# A fitted model's guesses for materials that may not exist (not calculations)

a-Si0.65Sc0.22Pb0.13O1.22N0.36 by ML-r²SCAN+rVV10 (remark: a learned potential made the glass) => density 3.64 g/cm³
cubic CoSi(111)/tetragonal Ba2TiSi2O8(100) interface by ML-r²SCAN+rVV10 with HSE06 band edges (remark: this method failed a lab check) => electron barrier 1.46 eV
Zr4Ta2In12C7 in P3m1 by ML-r²SCAN => estimated band gap 0.00 eV
C in P63/mmc, dilute La solute by ML-r²SCAN+rVV10 => heat of solution from its element 6.91 eV
triclinic K2RbCu9Se6 in P1, No. 1 by ML-r²SCAN+rVV10 (remark: without LO-TO splitting) => top optical phonon 257 cm-1
ZnGa2GeN4 in Pc by ML-r²SCANh => estimated band gap 3.06 eV
monoclinic GaMo3N5 (11-2) in P21/m, No. 11 by ML-r²SCAN+rVV10 => surface energy 2.01 J/m2
amorphous Mg27Sb14Te52Se7 by ML-r²SCAN+rVV10 (remark: a learned potential made the glass) => density 4.96 g/cm³